Machine-learning estimates for real and hypothetical materials:

ML-r2SCAN run on orthorhombic Sn2Sb2O5 (Cmc2_1, orthorhombic), Sn_O–O_Sn double antisite, charge: 0 finished: antisite pair formation energy (nearby sites) = 4.11 eV
ML-r2SCAN run on NaMoRe2O6 (P-1), Mo and Re on each other's sites, charge: 0 finished: antisite pair formation energy (nearby sites) = 0.98 eV
ML-r²SCAN+U run on rhombohedral SnCo2Mg3Ho12S24 (R-3, rhombohedral), Mg_Co–Co_Mg double antisite, charge: 0 finished: antisite pair formation energy (nearby sites) = 0.02 eV
ML-r2SCAN run on rhombohedral TaRb7O6 (R3, rhombohedral), Rb_Ta–Ta_Rb double antisite, charge: 0 finished: antisite pair formation energy (nearby sites) = 3.43 eV
ML-r2SCAN run on Ti5Ge4 (P63/mcm), Ge and Ti on each other's sites, charge: 0 finished: antisite pair formation energy (nearby sites) = 4.06 eV
ML-r2SCAN run on hexagonal MnAc4OSe6 (P6_3mc, hexagonal), Ac_Mn–Mn_Ac double antisite, charge: 0 finished: antisite pair formation energy (nearby sites) = 2.00 eV
ML-r2SCAN run on hexagonal VTi2Sb3 (P6_3/mmc, hexagonal), Sb_Ti–Ti_Sb double antisite, charge: 0 finished: antisite pair formation energy (nearby sites) = 3.43 eV
ML-r²SCAN+rVV10 run on tetragonal Ir2Sn3Cd6O9 (I-4, tetragonal), Cd_Sn–Sn_Cd double antisite, charge: 0 finished: antisite pair formation energy (nearby sites) = 0.63 eV
ML-r2SCAN run on DyPdGe (Pmmn), Dy–Pd antisite pair, charge: 0 finished: antisite pair formation energy (nearby sites) = 2.69 eV
ML-r2SCAN run on ScZn2 (Fd-3m), Zn and Sc on each other's sites, charge: 0 finished: antisite pair formation energy (nearby sites) = 2.09 eV
ML-r2SCAN run on rhombohedral Y5Si9Ir3Pt2 (R-3c, rhombohedral), Y_Si–Si_Y double antisite, charge: 0 finished: antisite pair formation energy (nearby sites) = 3.15 eV
ML-r²SCAN+rVV10 run on monoclinic Sb2BiSe2 (C2/m, monoclinic), Bi_Sb–Sb_Bi double antisite, charge: 0 finished: antisite pair formation energy (nearby sites) = 0.03 eV
ML-r2SCAN run on orthorhombic GaNi3Y4 (Pmm2, orthorhombic), Ni_Y–Y_Ni double antisite, charge: 0 finished: antisite pair formation energy (nearby sites) = 3.34 eV
ML-r2SCAN run on hexagonal Sc5Ge3 (P6_3/mcm, hexagonal), Ge_Sc–Sc_Ge double antisite, charge: 0 finished: antisite pair formation energy (nearby sites) = 5.43 eV
ML-r²SCAN+rVV10 run on Cs2BaTiSe5 (P21), Cs and Ba on each other's sites, charge: 0 finished: antisite pair formation energy (nearby sites) = 0.56 eV
ML-r²SCAN+rVV10 run on trigonal BeHg4Te5 (P3m1, trigonal), Be_Hg–Hg_Be double antisite, charge: 0 finished: antisite pair formation energy (nearby sites) = -0.02 eV